Estimates for ideal, clean interfaces

Calculations on TaP (001) (I41md)/SrMg2Sb2 (0001) (P-3m1) with estimated r²SCAN+rVV10 (remark: this method failed a lab check: work of separation) yield a separation work of 2.04 J m⁻². With estimated r²SCAN+rVV10, we obtain for CaTi2O4 (010) (Cmcm)/VN (100) (Fm-3m) a separation work of 2.19 J m⁻². Calculations on Zr (0001) (P63/mmc)/BaMoO3 (110) (Pm-3m) with estimated r²SCAN+rVV10 yield a separation work of 3.08 J m⁻². Calculations on RuO2 (100) (P42/mnm)/SmRh (100) (Pm-3m) with estimated r²SCAN+rVV10 yield a separation work of 4.54 J m⁻². Calculations on CuAu3 (110) (Pm-3m)/LaFeO3 (110) (Pnma) with estimated r²SCAN+rVV10 (remark: this method failed a lab check: work of separation) yield a separation work of 1.26 J m⁻². Calculations on Pm-3m YZn(111) on Pnma Ni3B(010) with estimated r²SCAN+rVV10 yield a separation work of 4.32 J m⁻². Calculations on Nb (110) (Im-3m)/NbGa3 (101) (I4/mmm) with estimated r²SCAN+rVV10 yield a separation work of 3.67 J m⁻². With estimated r²SCAN+rVV10, we obtain for ZrGe (110) (Pnma)/TmIn3 (110) (Pm-3m) a separation work of 1.96 J m⁻². Calculations on YH2 (111) (Fm-3m)/SrPd2 (111) (Fd-3m) with estimated r²SCAN+rVV10 yield a separation work of 1.5 J m⁻². Calculations on Cu2MgSiS4 (010) (Pmn21)/CuSbS2 (001) (Pnma) with estimated r²SCAN+rVV10 yield a separation work of 0.77 J m⁻². Calculations on Pm-3m CoGa(111) on Im-3m Cr(110) with estimated r²SCAN+rVV10 yield a separation work of 4.51 J m⁻². Calculations on Pd (100) (Fm-3m)/CuAl (10-1) (C2/m) with estimated r²SCAN+rVV10 yield a separation work of 4.48 J m⁻². Calculations on TaN (10-11) (P-6m2)/RuAl2 (001) (Fddd) with estimated r²SCAN+rVV10 (remark: this method failed a lab check: work of separation) yield a separation work of 3.97 J m⁻². With estimated r²SCAN+rVV10, we obtain for YZn (110) (Pm-3m)/YMg (100) (Pm-3m) a separation work of 2.01 J m⁻². With estimated r²SCAN+rVV10, we obtain for MoTe2 (001) (P21/m)/HfSi (001) (Pnma) a separation work of 0.84 J m⁻². Calculations on YSi2 (001) (I41/amd)/Ta (110) (Im-3m) with estimated r²SCAN+rVV10 yield a separation work of 4.41 J m⁻². Calculations on Al (001)/pseudobrookite-type Ta3N5 (011) with estimated r²SCAN+rVV10 (remark: this method failed its lab check) yield an ideal work of separation (W_sep) of 1.39 J m⁻². With estimated r²SCAN+rVV10, we obtain for PdGa (110) (P213)/LiZnN (110) (F-43m) (remark: this method failed a lab check: work of separation) a separation work of 2.03 J m⁻². With estimated r²SCAN+rVV10, we obtain for P-3m1 Ni2In3(10-10) on Pm-3m ThRh3(111) a separation work of 2.99 J m⁻². With estimated r²SCAN+rVV10, we obtain for Cr2AlC (0001) (P63/mmc)/C (110) (Fd-3m) (remark: this method failed a lab check: work of separation) a separation work of 6.01 J m⁻². Calculations on Al3Sc (111)/orthorhombic perovskite-type CaZrO3 (001) with estimated r²SCAN+rVV10 (remark: this method failed a lab check: a work of adhesion's change between two substrates) yield an ideal work of separation (W_sep) of 1.29 J m⁻². Calculations on K (110)/rock salt-type KCl (110) with estimated r²SCAN+rVV10 (remark: this method failed a lab check: a work of adhesion's change between two substrates) yield an ideal work of separation (W_sep) of 0.32 J m⁻². Calculations on Ni2Ge (001) (Pnma)/MoO2 (100) (P21/c) with estimated r²SCAN+rVV10 yield a separation work of 1.94 J m⁻². With estimated r²SCAN+rVV10, we obtain for PtGe2 (010) (Pnnm)/CaMg2As2 (10-11) (P-3m1) (remark: this method failed a lab check: work of separation) a separation work of 0.91 J m⁻².